# Properties predicted by machine learning (not first-principles results)

ML-r²SCAN+rVV10 with HSE06 band edges run on rhombohedral TlErS₂(0001)/cubic MgSe₂(100) (remark: 4f levels left out) finished: valence band offset (TlErS₂ relative to MgSe₂) = 1.6 eV
ML-r²SCAN+rVV10 run on bilayer Bi2Te3 (remark: this method failed a lab check) finished: work of separation = 0.30 J/m²
ML-r²SCAN+rVV10 with HSE06 band edges run on hexagonal NiAs(10-10)/cubic C(111) Schottky contact (remark: this method failed a lab check) finished: φBn = 4.2 eV
ML-r2SCAN run on fcc Al, dilute limit of Au doping finished: solution energy relative to the elemental solute = -0.5 eV
ML-r²SCAN+rVV10 with HSE06 band edges run on cubic MgCu₂(110)/cubic NaBr(100) Schottky contact (remark: this method failed a lab check) finished: φBn = 1.4 eV
ML-r²SCAN+rVV10 run on Pt₄Ge₃GaSb₄ (space group P2₁2₁2, orthorhombic) finished: modulus of rigidity = 59 GPa
ML-HSE06 run on BaSi₆Te₃S (space group P-1, triclinic) finished: estimated band gap = 1.0 eV
ML-r2SCAN run on (001)-oriented KNi₁₂Be₈CdSb₄ surface (space group P4/mmm, tetragonal) finished: energy of fluorine adsorption with the regularized-restored SCAN (r²SCAN) functional = -0.9 eV